Surrogate-model predictions

We ran ML-DFT-HSE06 on the calcium-rhenium pair (Ca_Al–Re_Al) in corundum (alumina) and found that its Eb ((Ca_Al-Re_Al)⁺² from Ca_Al⁻¹ + Re_Al⁺³, positive = bound) is 1.48 eV.
When the bismuth-sodium pair (Bi_Si–Naᵢ) in silicon (Si) is calculated with ML-predicted DFT-HSE06, the Eb ((Bi_Si-Naᵢ)⁺² from Bi_Si⁺¹ + Naᵢ⁺¹, positive = bound) is -0.34 eV.
When C on O's site next to W on Hf's site in monoclinic HfO2 (space group P21/c) is calculated with ML-predicted DFT-HSE06, the Eb ((C_O-W_Hf)⁺⁸ from C_O⁺⁶ + W_Hf⁺², positive = bound) is -2.31 eV.
We ran ML-estimated DFT-HSE06 on Ga on C's site next to Sn on C's site in 4H-SiC (space group P63mc) and found that its Eb (neutral defects, positive = bound) is 0.39 eV.
We ran ML-predicted DFT-HSE06 on Ge on Al's site next to interstitial Co in wurtzite AlN (space group P63mc) and found that its Eb ((Ge_Al-Coᵢ)⁻² from Ge_Al⁻¹ + Coᵢ⁻¹, positive = bound) is 0.92 eV.
We ran ML-estimated DFT-HSE06 on the barium-tungsten pair (Ba_Zn–W_In) in IGZO (InGaZnO₄) (space group #10) (chemically ordered alloy) and found that its Eb (neutral defects, positive = bound) is 0.11 eV.